Estimates, from a fitted model

# ML-estimated fundamental gap [electronvolts]; ML-estimated formation enthalpy [eV/atom]; ML-estimated thermal conductivity [W/(m K)]; ML-estimated dielectric constant ε_∞; ML-estimated characteristic Debye temperature [K]
Cu₂OBr: 1.9 -0.60 2.54 5.2 195
PbBiSSeN: 0.41 -0.15 1.12 14.1 176
europium zinc nitride (EuZn₃N₃): 1.5 -0.56 6.6 8.6 411
copper titanium tin selenide (CuTi₁.₄Sn₀.₆Se₄): 0.45 -0.85 0.85 14.7 225
Sc₀.₉Fe₀.₁O₆SbSr₂: 2.8 -2.97 4.10 3.92 521
Zn₂CrTeO₇: 2.7 -1.70 3.05 4.16 448
ordered TlTe₀.₅Se₁.₅: 1.1 -0.21 0.438 11.6 131
Se0.5Au1.5: 1.1 0.08 8.5 10.7 128